Output of a DFT surrogate for known or invented materials.

zinc-blende InN, Zn incorporated on the In sublattice / ML-hybrid DFT (HSE06) (remark: further charges may be stable) / (0/+) defect level above the top of the valence band: 0.01 eV
BiSbP2O6 in P21/m, Bi antisite on the P site / ML-hybrid DFT (HSE06) (remark: further charges may be stable) / (0/+) defect level above the top of the valence band: 0.72 eV
half-Heusler RhZrSb, Se incorporated on the Sb sublattice / ML-hybrid DFT (HSE06) (remark: further charges may be stable) / (0/+) defect level above the top of the valence band: 1.47 eV
BeAg2GeS4 in I-4, F incorporated on the S sublattice / ML-r2SCAN with HSE06 band edges (remark: further charges may be stable) / (0/+) defect level above the top of the valence band: 1.13 eV